Crystal	Space group	System	Functional	Remark	Result
PtMgPuSrO6	F-43m	-	ML-r²SCAN	-	E_form -2.45 eV per atom
AlP/GaP0.8125Sb0.1875 on GaAs(110)	-	-	ML-HSE06 + SOC	this method failed a lab check	conduction band lineup (GaP0.8125Sb0.1875 measured from AlP) 0.43 eV
Sr3Ga4TeS9	I-43m	-	an ML model of an optimally tuned hybrid with spin-orbit coupling	-	predicted band gap 3.46 eV
Sn4Zr6Ba5F50	C2/c	-	ML-r²SCAN	without LO-TO splitting	highest-frequency Γ mode without LO–TO splitting 640 cm-1
CrP2O8	C2/c	-	ML-r²SCAN	-	modulus of rigidity (G) 32.1 GPa
Zr2NiPtAl4	Amm2	-	ML-r²SCAN	-	plasma frequency ω_p 3.09 eV
TiPbCd2O6	P21/c	(0 1 0) surface plane	ML-r²SCAN	-	ionization energy 6.64 eV
CaZn2As2	P-3m1	Li on Ca's site, in the growth that favours it most	ML-r2SCAN with HSE06 band edges	further charges may be stable	ΔH_f (E_F = E_VBM + E_g/2) -0.40 eV
glassy silicon strontium oxynitride (Sr/(Si+Sr) = 0.35, N/(N+O) = 0.67)	-	-	ML-r2SCAN+rVV10	a learned potential made the glass	formation energy per atom (E_form) -1.85 eV per atom
Sn2Zn3Ca	P1	-	ML-r²SCAN	without LO-TO splitting	highest-frequency Γ mode without LO–TO splitting 215 cm-1
β′-NbRu(101)/cubic InP(110) interface	-	-	ML-r2SCAN+rVV10	this method failed a lab check	work of separation per unit area 2.55 J/m²
KNbO3/K0.5Ag0.5Ta0.25Nb0.75O3 heterojunction, (001) orientation, at the in-plane lattice constant of CaZr0.5Sn0.5O3	-	-	an ML model of a dielectric-dependent hybrid + SOC	this method failed a lab check	conduction band lineup (K0.5Ag0.5Ta0.25Nb0.75O3 measured from KNbO3) 0.12 eV
fcc Cu(100) on top of cubic Ca3SnO(110)	-	-	ML-r2SCAN+rVV10 with HSE06 band edges	this method failed a lab check	n-type Schottky barrier 0.66 eV
glassy HfZrOx (Hf:Zr = 54:46)	-	-	ML-r2SCAN+rVV10	a learned potential made the glass	formation energy per atom (E_form) -3.70 eV per atom
In7Mg2Hf	I4/mmm	-	ML-r²SCAN	-	electrical resistivity at 300 K 19.4 μΩ·cm
YbGeN2	I-42d	(001) surface	ML-r2SCAN+rVV10	-	ionization energy 3.17 eV